Estimated by a model fitted to DFT

Pnma Ni2Si(100) on P-3m1 CaI2(0001) was studied in ML-estimated r²SCAN+rVV10 (remark: this method failed a lab check: work of separation), where its W_sep equals 0.5 J m⁻².
Within ML-estimated r²SCAN+rVV10, P4/mmm BaNb4O6(100) on Fm-3m Co2MnGe(100) is found to have a W_sep of 4 J m⁻².
a Ni3Sn4(100) (C2/m)/BaTiO3(100) (P4mm) junction was studied in ML-estimated r²SCAN+rVV10 (remark: this method failed a lab check: work of separation), where its W_sep equals 1.5 J m⁻².
Within ML-estimated r²SCAN+rVV10, a ThN(111) (Fm-3m)/CdTe(111)A (F-43m) junction (remark: this method failed a lab check: work of separation) is found to have a W_sep of 1.6 J m⁻².